Estimates, from a fitted model

For each compound: ML-estimated enthalpy of formation from the elements [eV/atom]; ML-estimated atomic volume [Å³]
Cu₁₃Si₄ (Pbam) is -0.09 11.93
NaAs is -0.40 24.3
Cs₄Na₃TmS₅ is -1.55 31.0
Cs₃TiCuBr₉ is -1.57 33.4
InGeSe₃ is -0.50 25.4
Cs₂LiErBr₆ (Fm3̄m) is -2.16 33.6
Zn₃In₂O₆ is -1.83 12.56
Be₉Al₂AsP₇ is -0.53 14.15